cobalt metagermanate(0001) slab (space group R-3)
functional: an ML model of the study of adsorption in HSE06+D4 (starting from r2SCAN's structures)
energy of adsorption of OH from the D4-corrected HSE06 hybrid functional: 0.84 eV